# Learned estimates of DFT results for possibly hypothetical materials (not simulated directly)

ML-r²SCAN+rVV10 predicts that Ge3W4S11 in P-3, #147 (remark: without LO-TO splitting) has a highest zone-center phonon of 447 cm-1.
ML-r²SCAN on a learned potential's paths gives Zn migration by the vacancy mechanism in Zn2PdZrO6 in P21/c (charge: 2, path: the easiest) a migration barrier of 1.61 eV.